Formula, Space group, System, Theory, Remark, Result
Ru3Sn2, Pmmn, "neutral Sn vacancy (V_{Sn}), Sn-rich growth conditions", ML-r²SCAN, -, formation energy 2.0 eV
Sc2CBi, P63/mmc, -, ML-r²SCAN, -, free-carrier plasma frequency 4.4 eV
Sr5In9, R-3m, "Sr interstitial migration, path: the easiest", ML-r2SCAN on a learned potential's paths, -, migration energy 0.5 eV
"KTaO3/La0.5Bi0.5ScO3 interface, (001) orientation, at the in-plane lattice constant of K0.5Ag0.5NbO3", -, -, an ML model of a dielectric-dependent hybrid with spin–orbit coupling, this method failed a lab check, barrier height for electrons going from the first layer to the second layer 1.0 eV
Ca4Sb3, I-43d, -, ML-r2SCAN+rVV10, -, shear modulus μ 21 GPa
W2Te3, P21/m, (10-2) surface, ML-r2SCAN+rVV10, -, surface energy 0.2 J/m2
amorphous 75SnO2–15ZnO–10WO3 (mol%), -, -, ML-r2SCAN+rVV10, a learned potential made the glass, elastic modulus 114 GPa
Ta3N2, Pmn21, "N interstitial migration, path: the easiest", ML-r2SCAN on a learned potential's paths, -, migration energy 2.0 eV
Ta(110) on top of rock salt-structured KBr(001), -, -, ML-r2SCAN+rVV10 with HSE06 band edges, -, n-type Schottky barrier height 1.5 eV
Li2NdCuOSeS, P4/nmm, N substitutional on O (N_{O}), "an ML model of the study of a defect (r2SCAN+rVV10, against HSE06's band edges)", further charges may be stable, "defect formation energy E_f (EF at midgap, most favorable chemical potentials) 1.9 eV"
MgAs2S4, C2/m, "(201) surface, from the bulk band edges", ML-HSE06, -, ionization potential 5.9 eV
DyMgCuAg, F-43m, (110) surface, ML-r²SCAN, -, work function φ 3.5 eV
Hf12PN15, R3, (01-12) surface, ML-r²SCAN, -, surface energy 1.7 J/m2
MgIn2Ga, Amm2, -, ML-r²SCAN, -, E_form 0.0 eV atom⁻¹
Mg3VS4, R-3m, temperature: 300, ML-r2SCAN+rVV10, -, "isotopically pure average lattice thermal conductivity at room temperature (r2SCAN, BTE) 11 W/mK"
Ga2Si2O7, P21/c, Mg on Ga's site, ML-DD-RSH-CAM, further charges may be stable, acceptor level (0/1-) above Ev 2.8 eV